Machine-learning estimates, not calculations

ML-HSE06 gives the P_Ge-Sc_Si complex in SiGe, ordered as zinc blende (the real alloy is random) a binding energy at E_F = mid-gap of 0.94 eV.
ML-predicted HSE06 gives a complex of a Cl atom occupying a S site and interstitial F in bulk 2H-MoS2 a binding energy of the complex formed via Cl_S(0) + F_i(-1) → Cl_S–F_i(-1) of 0.26 eV.